A-type Nd$_2$O$_3$(01-11) grown on hexagonal MoTe$_2$(0001)
functional: ML-r2SCAN+rVV10 with HSE06 band edges
remark: 4f levels left out
valence band offset (film relative to the substrate): -1.3 eV

orthorhombic MoO$_3$(100) grown on rhombohedral AgScO$_2$(01-12), fit 2
functional: ML-r2SCAN+rVV10 with HSE06 band edges
valence band offset (film relative to the substrate): -2.3 eV

Ruddlesden-Popper Ba$_2$ZrS$_4$(001) grown on cubic Si(100)
functional: ML-r2SCAN+rVV10 with HSE06 band edges
valence band offset (film relative to the substrate): -1.7 eV

cubic CsBr(110) grown on tetragonal MgH$_2$(110)
functional: ML-r2SCAN+rVV10 with HSE06 band edges
valence band offset (film relative to the substrate): -0.3 eV

rhombohedral KLaTe$_2$(10-14) grown on cubic CaS(100)
functional: ML-r2SCAN+rVV10 with HSE06 band edges
valence band offset (film relative to the substrate): 1.1 eV

F-43m SiC(110) on Fm-3m Li2Se(111)
functional: ML-r2SCAN+rVV10 with HSE06 band edges
valence band offset (film relative to the substrate): 0.0 eV

perovskite KMgH$_3$(100) grown on tetragonal CuInS$_2$(110), fit 2
functional: ML-r2SCAN+rVV10 with HSE06 band edges
valence band offset (film relative to the substrate): -1.0 eV

orthorhombic Sb$_2$S$_3$(100) grown on tetragonal SnO$_2$(100), fit 2
functional: ML-r2SCAN+rVV10 with HSE06 band edges
valence band offset (film relative to the substrate): 2.5 eV

hexagonal Si$_3$N$_4$(10-10) grown on rhombohedral GeTe(11-20)
functional: ML-r2SCAN+rVV10 with HSE06 band edges
valence band offset (film relative to the substrate): -2.3 eV

tetragonal Ba$_3$In$_2$O$_6$(001) grown on cubic Cu$_3$TaS$_4$(100)
functional: ML-r2SCAN+rVV10 with HSE06 band edges
valence band offset (film relative to the substrate): 0.0 eV

trigonal Ge$_2$Sb$_2$Te$_5$(0001) grown on cubic BP(110)
functional: ML-r2SCAN+rVV10 with HSE06 band edges
valence band offset (film relative to the substrate): 0.7 eV

ferroelectric orthorhombic HfO$_2$(110) grown on rhombohedral RbDyO$_2$(0001)
functional: ML-r2SCAN+rVV10 with HSE06 band edges
remark: 4f levels left out
valence band offset (film relative to the substrate): -4.4 eV

scheelite CaWO$_4$(001) grown on trigonal SiO$_2$(01-11)
functional: ML-r2SCAN+rVV10 with HSE06 band edges
valence band offset (film relative to the substrate): 0.2 eV

rhombohedral RbIO$_3$(11-20) grown on orthorhombic MgB$_7$(001), fit 2
functional: ML-r2SCAN+rVV10 with HSE06 band edges
valence band offset (film relative to the substrate): -1.4 eV

SiC(110) (F-43m) grown on tetragonal BaZrN$_2$(001)
functional: ML-r2SCAN+rVV10 with HSE06 band edges
valence band offset (film relative to the substrate): -0.9 eV

tetragonal HgI$_2$(001) grown on cubic BaO(100)
functional: ML-r2SCAN+rVV10 with HSE06 band edges
valence band offset (film relative to the substrate): -1.0 eV

F-43m ZnSe(110) on F-43m ZnTe(100)
functional: ML-r2SCAN+rVV10 with HSE06 band edges
valence band offset (film relative to the substrate): -0.9 eV

cubic GaSb(111)A grown on SiC(110) (F-43m)
functional: ML-r2SCAN+rVV10 with HSE06 band edges
valence band offset (film relative to the substrate): 1.6 eV

rhombohedral Al$_4$C$_3$(0001) grown on hexagonal perovskite Ba$_5$Ta$_4$O$_{15}$(0001)
functional: ML-r2SCAN+rVV10 with HSE06 band edges
valence band offset (film relative to the substrate): 3.3 eV

rhombohedral NaYS$_2$(0001) grown on cubic SiC$_2$N$_4$(111)
functional: ML-r2SCAN+rVV10 with HSE06 band edges
valence band offset (film relative to the substrate): 0.8 eV

P63/mmc K3Sb(0001) on F-43m CdS(110)
functional: ML-r2SCAN+rVV10 with HSE06 band edges
valence band offset (film relative to the substrate): 2.0 eV

rhombohedral LaCuO$_2$(01-12) grown on orthorhombic ZrGeTe$_4$(010)
functional: ML-r2SCAN+rVV10 with HSE06 band edges
valence band offset (film relative to the substrate): -1.1 eV

P-3m1 HfS2(0001) on P-4m2 AlInAs2(100) [zincblende (110)]
functional: ML-r2SCAN+rVV10 with HSE06 band edges
valence band offset (film relative to the substrate): -1.3 eV

Pm-3m BaSnO3(100) on P4/nmm NdOBr(001)
functional: ML-r2SCAN+rVV10 with HSE06 band edges
remark: 4f levels left out
valence band offset (film relative to the substrate): 1.8 eV